# Properties predicted by machine learning

Within ML-DFT (r2SCAN), VRu6Si5 [#2] is found to have a shear modulus of 117 GPa.
Within ML-DFT (r2SCAN), glassy Mg0.57Y0.23Sr0.2O0.617N0.332 (remark: a learned potential made the glass) is found to have a formation energy of -2.13 eV/atom.